# ML estimates (not simulated directly)

With ML-r²SCAN, we obtain for TcBe3 in Pm-3m a ħω of the lowest plasmon of 19.2 eV.